Estimates, from a fitted model

# ML-estimated enthalpy of formation ΔH_f [eV per atom]; ML-estimated total thermal conductivity [W/mK]; ML-estimated bulk modulus [GPa]; ML-estimated Young's modulus [GPa]
Ca2GeS4 -1.6 2.40 44.4 53
Si4O15 -1.7 6.8 17.3 37.4
FeCo3Cl9 -1.1 1.92 23.6 30.2
Cs9Ti3CoCl23 -2.1 0.499 13.8 17.5
TmCd2I7 -1.0 0.435 14.8 18.9
Ca3Al2H12 -0.39 5.8 48.8 84
Ge3Au2 -0.01 21.9 99 80
AlSi2 0.03 55 85 114
Sc5Ni24 -0.33 44.8 163 202
Cl4SSc2 -2.3 2.14 26.3 40.5
Nd3CoSi2 -0.69 1.77 70 86
Pr4Si3 (I-43d) -0.76 1.42 64 85
Gd2Pd -0.62 7.8 60 53
Ag2WO3 (#14) -1.2 1.83 93 74
F3Co5 (#189) -1.1 18.3 129 119
NaBiH2CO5 -1.4 0.92 40.8 54
Cr4Mg 0.13 11.2 121 173
YbIr4I15 -0.43 0.82 16.5 22.7
KAlH2SiO5 -2.5 2.18 53 86
AgBi 0.03 17.4 49.6 34.3
Na2ZnH4 (#62) -0.23 2.40 20.1 36.3
Zr0.85Hf0.15ClN -2.1 4.99 49.6 81
NaCu3Se2 -0.48 0.70 47.0 43.2
Ca3IBr7 -1.9 0.76 17.3 20.8